Learned estimates of DFT results for known or invented materials (not calculations):

Q: What does ML-RPBE give for the (0110) facet of La₄V₃CuP₄Au₂O₁₀ (space group P2₁/m)?
A: The ΔE_O (RPBE) is -0.5 eV.

Task: estimate the ML-BEEF-vdW, on RPBE's structures result for the (231) facet of CuPdNi₁₄ (space group Amm2).
Answer: BEEF-vdW hydrogen adsorption energy E_ads -0.4 eV

Task: estimate the ML-r2SCAN result for Ag₅PO₄Se (space group P4/nmm).
Answer: mh 0.7 m_0

Q: What does ML-r2SCAN give for PdRh₆V (space group P4/mmm)?
A: The plasma frequency is 5.7 eV.

Task: estimate the ML-HSE06 result for Ba7CaCu16O16 (space group I-42m).
Answer: estimated VBM–CBM gap 2.8 eV

Task: estimate the ML-HSE06+SOC result for the Al₀.₃₇₅Ga₀.₆₂₅As₀.₃₇₅P₀.₆₂₅/AlP heterojunction grown on Al₀.₇₅Ga₀.₂₅P(001) (remark: this method failed a lab check).
Answer: conduction band offset (AlP relative to Al₀.₃₇₅Ga₀.₆₂₅As₀.₃₇₅P₀.₆₂₅) -0.4 eV

Task: estimate the ML-r2SCAN+rVV10 result for MoTe₂(0001) (P6₃/mmc) covered by ZnGa₂O₄(110) (Fd3̄m) (remark: this method failed a lab check).
Answer: ideal work of separation (W_sep) 0.4 J m-2

Q: What does ML-r2SCAN+rVV10 give for MoTe₂(001) (P2₁/m) covered by SiC₂N₄(111) (Pn3̄m) (remark: this method failed a lab check)?
A: The ideal work of separation (W_sep) is 0.4 J m-2.

Q: What does ML-r2SCAN+rVV10 give for glassy In₀.₅₁Ge₀.₂₅Se₀.₂₄ (remark: a learned potential made the glass)?
A: The formation energy is -0.2 eV atom⁻¹.

Q: What does ML-r2SCAN give for Ac₂PbCaO₆ (space group P2₁/c)?
A: The bulk modulus is 121 GPa.

Q: What does ML-r2SCAN give for Pt₂PdIn₂La (space group P1)?
A: The estimated VBM–CBM gap is 0.0 eV.

Task: estimate the ML model of a learned potential result for glassy As₀.₀₉Se₀.₉₁.
Answer: density (d) 4.1 g cm⁻³